1. MgCdTeS (P3m1), (0001) surface: ML-r2SCAN ionization energy 5.58 eV
2. V2AlC(10-10) deposited on cubic TaN(100), lattice match 2: ML-r2SCAN+rVV10 (remark: this method failed a lab check) W_sep 2.04 J/m2
3. CuMg2O3 (C2/m): ML-r2SCAN (remark: without LO-TO splitting) highest phonon wavenumber at q = 0 (without LO–TO splitting) 586 1/cm
4. K-ended KMgF3(001)–Ga(010) interface: ML-r2SCAN+rVV10 with HSE06 band edges n-type Schottky barrier height 5.61 eV